{"compound": "amorphous Al66Sc23Ti7Si4 oxide", "method": "an ML model of a learned potential", "mass density [g cm⁻³]": 3.17}
{"compound": "amorphous Si46Al37Y17 oxynitride with 29% N", "method": "an ML model of a learned potential", "mass density [g cm⁻³]": 3.27}